monoclinic Y₃PdSi₃ (C2/m) was studied in ML-r²SCAN, where its ωp equals 2.27 eV.

monoclinic Pt₁₁AlGe₂₄ (P2/m) was studied in ML-r²SCAN, where its ωp equals 3.25 eV.

orthorhombic LuHfZn₃ (Cmcm) was studied in ML-r²SCAN, where its ωp equals 3.96 eV.

Within ML-r²SCAN, tetragonal YNi₅As (P4/mmm) is found to have an ωp of 2.75 eV.

orthorhombic Au₂CuSn (Amm2) was studied in ML-r²SCAN, where its ωp equals 7.09 eV.

Within ML-r²SCAN, orthorhombic Ag₆Au₂Sb (Immm) is found to have an ωp of 5.56 eV.

monoclinic Sr₃Zr₃Al₃Ga₅Ag₃ (Pm) was studied in ML-r²SCAN, where its ωp equals 2.33 eV.

GaAu3 (Pm-3m) was studied in ML-r²SCAN, from the Fermi surface, where its mean plasma energy ħω_p equals 7.95 eV.